Estimates, from a fitted model

Table. ML-estimated formation enthalpy [eV/at.].
YAg5 is -0.18
InSb2 is -0.09
GaTiCu2 is -0.29
CdO6ReSr2 is -2.3
Al0.91Sc0.09N is -1.7
HfC2O6 is -2.2
NaSO3 is -1.8
Fe0.49Cu0.51 is 0.13
Be13Tm is -0.18
LuGe3 is -0.48
FeLa is 0.02
Zn(AlF4)2 is -3.5
Ba5Ge4 is -0.65
tin sesquiselenide is -0.44
AlGaNi2 is -0.56
Ag3F is -0.56